1. LaSi2Tb (Amm2): ML-r2SCAN cohesive energy 5.2 eV/atom
2. Mn3O11SiV2 (P-6): ML-r2SCAN transverse sound speed 3.4 km/s
3. ScMnGe (P4/nmm): ML-r2SCAN net moment 0.00 μB per atom
4. AuCo2Ir (Pmmn): ML-r2SCAN density 15 g/cm³
5. interface of InAlAs (6.25% In) with In0.5Ga0.5As0.3125P0.6875 grown on GaAs(001): ML-HSE06 with spin–orbit coupling predicted second layer's gap 1.5 eV
6. B2Cu3S4ScTe2 (P3m1), temperature: 300 K: ML-r2SCAN+rVV10 heat capacity weighted anharmonic linewidth percent of frequency 2.3
7. Sr2Mg3O5 (Immm): ML-r2SCAN with spin–orbit coupling conduction spin splitting 0 meV
8. PPtS3 (C2/m): ML-r2SCAN+rVV10 and PBEsol+U total infrared intensity 1204 km/mol
9. NbV6Cr2 (C2/m): ML-r2SCAN Poisson ratio 0.38
10. CdO2Rb2 (C2/c), temperature: 300 K: ML-r2SCAN lattice thermal conductivity 1.2 W/(m K)
11. film of ScGa2 on InGaP2(110): ML-r2SCAN with HSE06 band edges (remark: this method failed a lab check) hole barrier 1.1 eV
12. Li2ZnSiO4 (lithium zinc silicate) (Pc): ML-r2SCAN predicted least direct gap slope with log volume -4.5 eV